Calculated results with some random noise added

formula & case & method & remark & result \\
\hline
monoclinic hafnium oxide & indium-for-hafnium substitution neighboring a sulfur-for-oxygen substitution & approximate HSE06 & In_Hf–S_O(+5) can rearrange into a lower defect; In_Hf–S_O(+5) may not be converged; the host may rearrange around S_O(+6); S_O(+6) may not be converged; a level of In_Hf–S_O may be missing & binding energy (positive if they attract) (In_Hf(-1) + S_O(+6) → In_Hf–S_O(+5)) 2.3 eV \\
hexagonal gallium nitride & calcium-for-gallium substitution neighboring interstitial hydrogen & approximate HSE06 & - & binding energy (positive if they attract) (Ca_Ga(-1) + H_i(+1) → Ca_Ga–H_i(0)) 1.13 eV \\
sapphire (alumina) & calcium-for-aluminum substitution neighboring a germanium-for-aluminum substitution & approximate HSE06 & some electrons of Ca_Al–Ge_Al(-4) may be the host's own; some electrons of Ge_Al(-3) may be the host's own & binding energy (positive if they attract) (Ca_Al(-1) + Ge_Al(-3) → Ca_Al–Ge_Al(-4)) -1.25 eV \\